Neural-network predictions for known or invented materials (not calculations):

## TlCuZn10S12 [Cm], neutral Cu vacancy (V_Cu), at the Cu-rich extreme
ML-DFT-r2SCAN results
E_form: 0.74 eV

## (01-15)-oriented LaY2RhPd2Sn3 surface [R-3m]
ML-DFT-r2SCAN results
surface energy γ: 1.10 J/m²

## (112)-oriented BaLa5Se8 surface [I-4]
ML-DFT-r2SCAN results
surface energy γ: 0.58 J/m²

## Li2SO4·H2O [P21]
ML-DFT-r2SCAN results
shear modulus G: 16.8 GPa

## (01-15)-oriented Mg5CaO6 surface [R3m], from the bulk band edges
ML-DFT-r2SCAN results
ionization potential (IP): 4.77 eV

## AgMg2GaS4 [I-42m], Ag vacancy diffusion, ion charge: 1, path: the easiest
ML-r²SCAN on a learned potential's paths results
diffusion energy barrier: 1.33 eV

## Y2FeHfSi4 [Amm2]
ML-DFT-r2SCAN results
bare plasma frequency ωpl: 2.30 eV

## (101)-oriented TaZn3Si4 surface [Pnma]
ML-DFT-r2SCAN results
work function Φ: 4.54 eV

## (10-10)-oriented Nb4GeN3 surface [P63/mmc]
ML-BEEF-vdW, on RPBE's structures results
BEEF-vdW hydrogen adsorption energy E_ads: -0.19 eV

## melt-quenched amorphous W0.74Hf0.26O1.67N0.71
ML-r²SCAN+rVV10 results
remark: a learned potential made the glass
formation energy relative to the pure elements: -2.07 eV per atom

## Cu6Sn5(100) covered by GaAs(110)
ML-r²SCAN+rVV10 results
remark: this method failed a lab check
work of interfacial separation: 1.11 J/m²

## ZnIr6Pd5 [Cmmm]
ML-DFT-r2SCAN results
B0: 263 GPa

## melt-quenched amorphous S83As17
an ML model of a learned potential results
mass per unit volume: 2.38 g/cm^3

## LiAlSiO4 [Pnma]
ML-DFT-HSE06 results
high-frequency dielectric constant: 2.73

## La3BiBr4O4 [P-421c]
ML-r²SCAN+rVV10 results
effective hole mass: 2.23 m_0

## NbPt2–ZnTe(001) interface
ML-DFT-r2SCAN results
areal energy density of the interface: 1.25 J/m²

## NaTlOsCl6 [C2]
ML-DD-r²SCANH with spin-orbit coupling results
predicted Eg: 2.19 eV

## (001)-oriented Hg2As3P surface [P212121]
ML-DFT-r2SCAN results
ΔE_OOH* (r2SCAN): 3.96 eV

## SrCaZr2Br12 [P2/m]
ML-DFT-HSE06 results
predicted Eg: 3.61 eV

## Pt(100) deposited on La2SiO5(010)
ML-r²SCAN+rVV10 with HSE06 band edges results
remark: this method failed a lab check
electron barrier height: 3.60 eV

## Ag3AuSe2 [I4132], Sr-for-Ag substitution (Sr_Ag)
ML-DFT-HSE06 results
remark: further charges may be stable
charge-state transition level (1+/0) referenced to the VBM: 0.86 eV

## Cr3As4 [C2/m]
ML-DFT-r2SCAN results
predicted Eg: 0.00 eV

## Re(10-10)–ML BiOI interface
ML-r²SCAN+rVV10 results
unrelaxed interfacial cleavage energy: 0.81 J/m²

## Ba2MgH6 [P-3m1]
ML-DFT-r2SCAN results
electronic part of the relative permittivity at the r²SCAN level: 4.33